ErPt2 deposited on GaN(10-10) | ML-r²SCAN | areal energy density of the interface: 0.8 J/m²
TaC on Ge(001) | ML-r²SCAN | areal energy density of the interface: 1.5 J/m²
NbIr3 on GaAs(110) | ML-r²SCAN | areal energy density of the interface: 1.2 J/m²
ZrOs deposited on Si(110) | ML-r²SCAN | areal energy density of the interface: 0.7 J/m²
TaNi2Ga deposited on GaAs(001) | ML-r²SCAN | areal energy density of the interface: 1.0 J/m²
PdGe on AlAs(001) | ML-r²SCAN | areal energy density of the interface: 0.9 J/m²
Hf2Pd on Ge(001) | ML-r²SCAN | areal energy density of the interface: 0.3 J/m²
Ta2AlC deposited on GaP(001) | ML-r²SCAN | areal energy density of the interface: 0.6 J/m²